Learned estimates of DFT results for known or invented materials (not simulated directly):

Calculations on Ni6GeSb (space group P-6m2) with ML-HSE06 yield an estimated electronic band gap of 0.0 eV.
Calculations on V2Ga2S5 (space group P-3m1) with ML-r2SCAN+rVV10 yield a conduction-band effective mass of 1.2 m₀.